Surrogate-model predictions

- film of Ni3P (101) on cubic C (111): ML-predicted r2SCAN+rVV10 (remark: this method failed a lab check: work of separation) work per unit area to separate the interface into two free surfaces 4.83 J/m2
- film of TiRe (110) on CaCl2 (110): ML-predicted r2SCAN+rVV10 (remark: this method failed a lab check: work of separation) work per unit area to separate the interface into two free surfaces 0.93 J/m2
- Pt3Sn(111) on TaN(10−10) (tungsten carbide structure): ML-predicted r2SCAN+rVV10 (remark: this method has passed no lab check, and failed one on pairs that react) reversible work per unit area to separate the interface into two free surfaces 1.57 J/m2
- Pbca PdSe2(001) on P63mc KSnAs(10-10): ML-predicted r2SCAN+rVV10 work per unit area to separate the interface into two free surfaces 0.67 J/m2
- film of Y2Si2O7 (010) on Ca3SnO (110): ML-predicted r2SCAN+rVV10 work per unit area to separate the interface into two free surfaces 1.88 J/m2
- film of CsAu (110) on Na4OI2 (001): ML-predicted r2SCAN+rVV10 work per unit area to separate the interface into two free surfaces 0.22 J/m2
- film of Pd2Si (11-21) on Ir (111): ML-predicted r2SCAN+rVV10 work per unit area to separate the interface into two free surfaces 4.16 J/m2
- film of monoclinic MoO2 (010) on V5Si3 (110): ML-predicted r2SCAN+rVV10 work per unit area to separate the interface into two free surfaces 3.66 J/m2
- film of V6Si5 (110) on KLaTe2 (01-12): ML-predicted r2SCAN+rVV10 (remark: this method failed a lab check: work of separation) work per unit area to separate the interface into two free surfaces 1.29 J/m2
- film of ZrSiO4 (100) on CaCN2 (01-12): ML-predicted r2SCAN+rVV10 work per unit area to separate the interface into two free surfaces 0.81 J/m2
- film of Co2Si (101) on ZrN (100): ML-predicted r2SCAN+rVV10 work per unit area to separate the interface into two free surfaces 3.48 J/m2
- film of Th3N4 (0001) on Cu2CdSiSe4 (010): ML-predicted r2SCAN+rVV10 work per unit area to separate the interface into two free surfaces 0.97 J/m2
- film of Mo2C (101) on SrSn2As2 (0001): ML-predicted r2SCAN+rVV10 work per unit area to separate the interface into two free surfaces 1.83 J/m2
- P63/mmc TaS2(0001) on P6/mmm NbAu2(10-11): ML-predicted r2SCAN+rVV10 work per unit area to separate the interface into two free surfaces 1.47 J/m2
- film of ScPt3 (110) on SrPd2 (111): ML-predicted r2SCAN+rVV10 work per unit area to separate the interface into two free surfaces 2.74 J/m2
- film of InSb (111)B on Rb2O (111): ML-predicted r2SCAN+rVV10 work per unit area to separate the interface into two free surfaces 0.96 J/m2
- Cmcm ZrTe5(010) on Fdd2 Y3Ge5(010): ML-predicted r2SCAN+rVV10 work per unit area to separate the interface into two free surfaces 0.72 J/m2
- P4/nmm ZrSiS(001) on Pnma SrGd2O4(001): ML-predicted r2SCAN+rVV10 (remark: this method failed a lab check: work of separation) work per unit area to separate the interface into two free surfaces 0.62 J/m2
- Pm-3m BaMoO3(100) on P63/mmc PtSb(10-11): ML-predicted r2SCAN+rVV10 work per unit area to separate the interface into two free surfaces 1.49 J/m2
- film of Mg (10-10) on Cu2GeTe3 (010): ML-predicted r2SCAN+rVV10 work per unit area to separate the interface into two free surfaces 0.9 J/m2
- film of Mo2C (101) on RbDyO2 (0001): ML-predicted r2SCAN+rVV10 (remark: this method failed a lab check: work of separation) work per unit area to separate the interface into two free surfaces 0.53 J/m2
- film of YSe (100) on Ti3AlC2 (0001): ML-predicted r2SCAN+rVV10 work per unit area to separate the interface into two free surfaces 2.11 J/m2
- P63/mmc Cd(10-10) on P42/mnm TiO2(101): ML-predicted r2SCAN+rVV10 (remark: this method failed a lab check: work of separation) work per unit area to separate the interface into two free surfaces 0.67 J/m2
- film of SrF2 (111) on TlInSe2 (100): ML-predicted r2SCAN+rVV10 work per unit area to separate the interface into two free surfaces 0.25 J/m2
- Fe(110) on SiO2(001) (α-cristobalite structure): ML-predicted r2SCAN+rVV10 (remark: this method failed a lab check: a work of adhesion's change between two substrates) reversible work per unit area to separate the interface into two free surfaces 2.33 J/m2
- Fd-3m LaNi2(100) on P-6m2 WN(0001): ML-predicted r2SCAN+rVV10 work per unit area to separate the interface into two free surfaces 4.13 J/m2
- film of CoAl (110) on cubic CdSe (110): ML-predicted r2SCAN+rVV10 (remark: this method failed a lab check: work of separation) work per unit area to separate the interface into two free surfaces 1.37 J/m2
- film of SrSiO3 (10-1) on Ag2GeS3 (100): ML-predicted r2SCAN+rVV10 work per unit area to separate the interface into two free surfaces 0.46 J/m2
- P4/mmm TaRu(110) on I4/mcm Zr2Si(101): ML-predicted r2SCAN+rVV10 work per unit area to separate the interface into two free surfaces 4.38 J/m2
- film of BaAgP (10-10) on CaTe (100): ML-predicted r2SCAN+rVV10 work per unit area to separate the interface into two free surfaces 0.73 J/m2
- Pt(001) on C(0001) (graphite structure): ML-predicted r2SCAN+rVV10 (remark: this method failed its lab check) reversible work per unit area to separate the interface into two free surfaces 0.55 J/m2
- film of Pd4S (100) on Ti2O (01-11): ML-predicted r2SCAN+rVV10 work per unit area to separate the interface into two free surfaces 3.88 J/m2